At the ML-r²SCAN level, the LiAgAu2Ti2O6 (210) surface [#5] (from the bulk band edges) shows a VBM depth below vacuum of 5.23 eV.
According to ML-r²SCAN, the CoIn2SnO6 (0001) surface [#146] has a surface energy σ of 1.03 J m⁻².
At the ML-r2SCAN+rVV10 with HSE06 band edges level, Mo(100) (Im-3m)/Ba2ZnO3(001) (C2/c) (remark: this method failed a lab check) shows an electron barrier height of 1.00 eV.
At the ML-HSE level, Be2Al3BS8 [#1] shows an estimated E_gap of 3.82 eV.
At the ML-r2SCAN with hybrid band edges level, amorphous Ge0.6Y0.4O1.5 on SiGe3 (remark: a learned potential made the glass; this method failed a lab check) shows a conduction band offset (Ge0.6Y0.4O1.5 relative to SiGe3) of 1.42 eV.
According to ML-HSE06 with spin–orbit coupling, GaAs1−xSbx (x = 0.4375)/Al0.25Ga0.75As0.625Sb0.375 on InP(001) (remark: this method failed a lab check) has a conduction band offset (Al0.25Ga0.75As0.625Sb0.375 relative to GaAs0.5625Sb0.4375) of 0.17 eV.
At the ML-r2SCAN and PBEsol+U level, Lu15V9InO44 [#6] shows an electronic contribution to the dielectric constant of 5.34.
At the ML-r²SCAN level, Ca2YTlO6 [#14] (remark: without LO-TO splitting) shows a highest-frequency Γ mode without LO–TO splitting of 648 cm^-1.